Ti$_{4}$Pt$_{2}$C$_{3}$ (P$\bar{3}$m1) was studied in ML-DFT (r2SCAN), where its 44 component of the elastic stiffness tensor in Voigt notation equals 83.7 GPa.
Rh6Zn5Cr (Immm) was studied in ML-DFT (r2SCAN), where its 44 component of the elastic stiffness tensor in Voigt notation equals 110.5 GPa.
Within ML-r2SCAN+rVV10, Ba3(GdO3)Br3 (Cm) is found to have a 44 component of the elastic stiffness tensor in Voigt notation of 17.6 GPa.
SrAg$_{2}$HfSe$_{3}$S (P2$_{1}$/c) was studied in ML-r2SCAN+rVV10, where its 44 component of the elastic stiffness tensor in Voigt notation equals 21.5 GPa.
Within ML-DFT (r2SCAN), Lu6SO12 (R-3) is found to have a 44 component of the elastic stiffness tensor in Voigt notation of 75.9 GPa.
Hf$_{3}$Al$_{2}$Ir (P4/mmm) was studied in ML-DFT (r2SCAN), where its 44 component of the elastic stiffness tensor in Voigt notation equals 85.8 GPa.
ScVMn$_{2}$Ir$_{2}$Al$_{2}$ (P$\bar{4}$m2) was studied in ML-DFT (r2SCAN), where its 44 component of the elastic stiffness tensor in Voigt notation equals 110.4 GPa.
AlGaRhS$_{4}$ (Imma) was studied in ML-DFT (r2SCAN), where its 44 component of the elastic stiffness tensor in Voigt notation equals 53.1 GPa.
Ta$_{2}$Ti$_{5}$In$_{3}$Au$_{30}$ (Cm) was studied in ML-DFT (r2SCAN), where its 44 component of the elastic stiffness tensor in Voigt notation equals 37.9 GPa.
TaRh$_{2}$Mg (P4/mmm) was studied in ML-DFT (r2SCAN), where its 44 component of the elastic stiffness tensor in Voigt notation equals 88.7 GPa.
silver bromide (Fm$\bar{3}$m) was studied in ML-DFT (r2SCAN), where its 44 component of the elastic stiffness tensor in Voigt notation equals 6.4 GPa.
DyAlAuSi$_{2}$ (I$\bar{4}$m2) was studied in ML-DFT (r2SCAN), where its 44 component of the elastic stiffness tensor in Voigt notation equals 42.2 GPa.
Pt2Mg (P2/m) was studied in ML-DFT (r2SCAN), where its 44 component of the elastic stiffness tensor in Voigt notation equals 72.3 GPa.
Within ML-DFT (r2SCAN), Si$_{2}$SPd (P4/mmm) is found to have a 44 component of the elastic stiffness tensor in Voigt notation of 30.4 GPa.
In$_{5}$As$_{3}$S$_{3}$ (P2$_{1}$2$_{1}$2$_{1}$) was studied in ML-DFT (r2SCAN), where its 44 component of the elastic stiffness tensor in Voigt notation equals 20.8 GPa.
Within ML-DFT (r2SCAN), NiCa$_{3}$O$_{4}$ (Cm) is found to have a 44 component of the elastic stiffness tensor in Voigt notation of 47.9 GPa.
Within ML-DFT (r2SCAN), HfTiO (P3m1) is found to have a 44 component of the elastic stiffness tensor in Voigt notation of 117.1 GPa.
Within ML-DFT (r2SCAN), CaIrAl4As2 (R-3m) is found to have a 44 component of the elastic stiffness tensor in Voigt notation of 41.9 GPa.
Within ML-r2SCAN+rVV10, La$_{8}$InBi$_{5}$ (I$\bar{4}$) is found to have a 44 component of the elastic stiffness tensor in Voigt notation of 19.7 GPa.
BaLa$_{2}$Al$_{4}$Zn$_{3}$ (Pna2$_{1}$) was studied in ML-DFT (r2SCAN), where its 44 component of the elastic stiffness tensor in Voigt notation equals 40.6 GPa.
Sr$_{2}$Fe$_{2}$GeC (Immm) was studied in ML-DFT (r2SCAN), where its 44 component of the elastic stiffness tensor in Voigt notation equals 21.4 GPa.
La$_{22}$Fe$_{14}$GeSb$_{28}$Pd (C2/m) was studied in ML-DFT (r2SCAN), where its 44 component of the elastic stiffness tensor in Voigt notation equals 41.1 GPa.
Within ML-DFT (r2SCAN), MgAl$_{2}$C$_{2}$ (Pnnm) is found to have a 44 component of the elastic stiffness tensor in Voigt notation of 107.2 GPa.
Sr$_{2}$Pd$_{7}$Au$_{12}$ (P$\bar{6}$) was studied in ML-DFT (r2SCAN), where its 44 component of the elastic stiffness tensor in Voigt notation equals 34.8 GPa.